Estimated by a model fitted to DFT

cubic NaBr(100) deposited on orthorhombic Ag2SO4(001) by estimated r²SCAN+rVV10 => ideal work of separation 0.51 J/m^2
Fd-3m HfW2(110) on Pnma YAlO3(100) by estimated r²SCAN+rVV10 (remark: this method failed a lab check: work of separation) => ideal work of separation 2.51 J/m^2
cubic NiAl(111) deposited on cubic C(110) by estimated r²SCAN+rVV10 (remark: this method failed a lab check: work of separation) => ideal work of separation 4.06 J/m^2
α-W(111) deposited on tetragonal Si3Ge(110) [diamond structure (100)] by estimated r²SCAN+rVV10 (remark: this method failed a lab check: work of separation) => ideal work of separation 4.3 J/m^2
Pm-3m TbMg(110) on Cmc21 Ge2ON2(100) by estimated r²SCAN+rVV10 (remark: this method failed a lab check: work of separation) => ideal work of separation 3.73 J/m^2
cubic K2Se(110) deposited on β-Mg2Si(110) by estimated r²SCAN+rVV10 => ideal work of separation 0.66 J/m^2
cubic MgRh2O4(110) deposited on rhombohedral CuAlO2(01-12) by estimated r²SCAN+rVV10 => ideal work of separation 1.5 J/m^2
tetragonal FeNi(101) deposited on orthorhombic NiSi(011) by estimated r²SCAN+rVV10 => ideal work of separation 3.51 J/m^2